formula; theory; interface energy [J/m²]
MgCu2/O-terminated diamond(100); ML-DFT-r2SCAN; -3.71